ML estimates for possibly hypothetical materials (not first-principles results)

Formula, Method, Remark, Reversible work per unit area to separate the interface into two free surfaces [J/m²]
Tl(0001) deposited on MnP-structured NiGe(111), ML-r²SCAN+rVV10, this method failed a lab check, 1.30
Cd(0001) deposited on wurtzite-structured AlN(101̄0), ML-r²SCAN+rVV10, this method failed a lab check, 1.19
Al(111) on ZrC(110) (rock salt structure), ML-r²SCAN+rVV10, this method failed a lab check, 3.67
Zn(0001) on LiF(001) (rock salt structure), ML-r²SCAN+rVV10, this method failed a lab check, 0.28
Nb(110) deposited on B-type pentoxide-structured Ta₂O₅(100), ML-r²SCAN+rVV10, this method failed a lab check, 2.40
Ni(111) on MoSi-ended Mo3Si(001) (A15 structure), ML-r²SCAN+rVV10, this method failed a lab check, 4.28
K(110) deposited on Pd-terminated delafossite-structured PdCoO₂(0001), ML-r²SCAN+rVV10, this method failed a lab check, 2.12
Os(0001) deposited on zircon-structured YVO₄(110), ML-r²SCAN+rVV10, this method failed a lab check, 1.15
Cu(001) deposited on CuAl2-structured Ni₂B(101), ML-r²SCAN+rVV10, this method failed a lab check, 3.77
Pb(111) deposited on rock salt-structured ZrN(110), ML-r²SCAN+rVV10, this method failed a lab check, 1.81
CuZn(110) deposited on ZrO₂(001) (baddeleyite type), ML-r²SCAN+rVV10, this method failed a lab check, 0.96
NiAl(110) deposited on TiSi₂(001) (C54 type), ML-r²SCAN+rVV10, this method failed a lab check, 3.11